Properties predicted by machine learning for real and hypothetical materials:

Within ML-r²SCAN, K₂SmF₅ in Pnma (at 300 kelvin) is found to have a CV of 2.3 MJ/(m³ K).
Within ML-r²SCAN, samarium(III) sulfide (Sm₂S₃) in R-3 (at 300 kelvin) is found to have a CV of 1.4 MJ/(m³ K).